Predictions of a model fitted to DFT for possibly hypothetical materials (not first-principles results).

Zn3Cu3N2O8 (P1) by ML-r²SCAN → F_vib including zero-point energy at 298 K 37 meV per atom
CrOsO4 (C2/m) by ML-r2SCAN+U → F_vib including zero-point energy at 298 K 57 meV per atom
CrBiO5 (C2/c) by ML-r2SCAN+U → F_vib including zero-point energy at 298 K 32 meV per atom
Dy2O2(CN2) (P-3m1) by ML-r²SCAN → F_vib including zero-point energy at 298 K 57 meV per atom
Sr2MgBiN (P21/m) by ML-r2SCAN+rVV10 → F_vib including zero-point energy at 298 K -25 meV per atom
PbSbO(PO4) (P-1) by ML-r²SCAN → F_vib including zero-point energy at 298 K 35 meV per atom
K6CoCl8 (Fm-3m) by ML-r2SCAN+U → F_vib including zero-point energy at 298 K -40 meV per atom
TaCrRh (Pnma) by ML-r²SCAN → F_vib including zero-point energy at 298 K -20 meV per atom
Ba2CuTi2O7 (P-421m) by ML-r²SCAN → F_vib including zero-point energy at 298 K 23 meV per atom
Cs3K3V4Ir9Pt9 (P4/mnc) by ML-r2SCAN+U+rVV10 → F_vib including zero-point energy at 298 K -47 meV per atom
Cu6PdO8 (Immm) by ML-r²SCAN → F_vib including zero-point energy at 298 K 35 meV per atom
Li2Ga2Te3S (C2) by ML-r2SCAN+rVV10 → F_vib including zero-point energy at 298 K -24 meV per atom